Estimates, from a fitted model

For each compound: ML-estimated lowest direct gap [eV]; ML-estimated static relative permittivity; ML-estimated Debye temperature Θ_D [K]; ML-estimated formation energy [eV/atom]
In0.8992Zr0.0278Te: 0.65 33 160 -0.41
K2CdSiO4: 4.7 8 350 -2.33
GeTe0.43Se0.57: 0.78 30 190 -0.23
AgGeAs: 1.0 19 220 -0.02
(CH3BrH3)3Bi2I9: 2.3 6.5 130 -0.25
CdAsS3: 2.8 16 220 -0.37
K2AgSbBr0.3I5.7 (Fm-3m): 1.9 14 120 -0.86
Li4Ce3S8: 1.8 16 310 -1.94
RbSbS6 (P21/c): 2.6 11 180 -0.48
PtGa2Se4: 1.6 12 210 -0.65
Cr0.97Ga1.03O3: 3.8 16 630 -2.31
Rb4SiS4: 3.9 7.2 170 -1.40
LaAlPbO4: 3.9 32 350 -2.90
Ge0.31Sn0.69S: 1.4 26 230 -0.49
Zn0.9Cd0.1Se: 2.5 9 260 -0.85
Bi2SnSe4: 0.52 180 170 -0.38
Dy2MgS4: 2.9 12 280 -2.14
CaNdY3O7: 5.8 21 460 -3.76
CrAgTe2 (R3m): 0.37 19 140 -0.32
Eu0.5Sr0.5MnO3: 1.3 28 490 -2.65
Ge3P4: 1.3 15 370 -0.09
Tm(AgO)3: 2.1 13 220 -1.51
Mg3PN: 2.2 20 650 -0.90
NaLiSiO3 (P1): 7.0 6.9 590 -2.77
Ga1.97Cr0.03O3: 4.8 11 560 -2.26
LiTbSe2: 3.3 17 250 -1.91
K2CoC2: 1.8 10 260 0.04
ZnAsSe3 (R-3): 1.9 18 200 -0.35
Cd3O2I2: 2.8 11 160 -1.06
Rb2AgBr3 (Pnma): 4.3 6.5 130 -1.52
Cr2FeGa2WS10: 1.2 12 310 -0.79
Se2LiNd (R-3m): 3.1 19 250 -1.90